Neural-network predictions for real and hypothetical materials:

Within ML-DFT-r2SCAN, Sr4Au3Sc [P63/mmc] is found to have an imaginary dielectric function ε2 (interband only) at 1 eV of 32.2.
Within ML-DFT-r2SCAN, NbCoIrGa intermetallic [I-4m2] is found to have an imaginary dielectric function ε2 (interband only) at 1 eV of 30.3.
Within ML-r2SCAN+rVV10, La2DyGaGeBiTe [P4/mmm] is found to have an imaginary dielectric function ε2 (interband only) at 1 eV of 16.5.
Ca3MgZn8 intermetallic [R3m] was studied in ML-DFT-r2SCAN, where its imaginary dielectric function ε2 (interband only) at 1 eV equals 49.2.
RhMgCuGa [F-43m] was studied in ML-DFT-r2SCAN, where its imaginary dielectric function ε2 (interband only) at 1 eV equals 9.0.
Ba2MgZn2 intermetallic [R-3m] was studied in ML-r2SCAN+rVV10, where its imaginary dielectric function ε2 (interband only) at 1 eV equals 28.8.
Within ML-DFT-r2SCAN, TaCrLa2 intermetallic [P4/mmm] is found to have an imaginary dielectric function ε2 (interband only) at 1 eV of 42.8.
Sr2Pd3Ge (strontium palladium germanide) [P3m1] was studied in ML-DFT-r2SCAN, where its imaginary dielectric function ε2 (interband only) at 1 eV equals 18.7.
Within ML-DFT-r2SCAN, RuMn6Ge6 (ruthenium manganese germanide) [P6/mmm] is found to have an imaginary dielectric function ε2 (interband only) at 1 eV of 32.6.
Ti4CuGa4 [C2/m] was studied in ML-DFT-r2SCAN, where its imaginary dielectric function ε2 (interband only) at 1 eV equals 34.0.
Within ML-DFT-r2SCAN, DyNiP (dysprosium nickel phosphide) [P63/mmc] is found to have an imaginary dielectric function ε2 (interband only) at 1 eV of 17.0.
Within ML-DFT-r2SCAN, Nb3W2Si6 (niobium tungsten silicide) [Cmmm] is found to have an imaginary dielectric function ε2 (interband only) at 1 eV of 30.4.
CoRuBGa [I4mm] was studied in ML-DFT-r2SCAN, where its imaginary dielectric function ε2 (interband only) at 1 eV equals 25.6.
ZnCoS4 (zinc cobalt sulfide) [I4/mmm] was studied in ML-r2SCAN+rVV10, where its imaginary dielectric function ε2 (interband only) at 1 eV equals 7.3.
Within ML-DFT-r2SCAN, NiPdGa2 intermetallic [C2/m] is found to have an imaginary dielectric function ε2 (interband only) at 1 eV of 24.5.
Within ML-r2SCAN+rVV10, Sc5PS4 [I4/mmm] is found to have an imaginary dielectric function ε2 (interband only) at 1 eV of 4.54.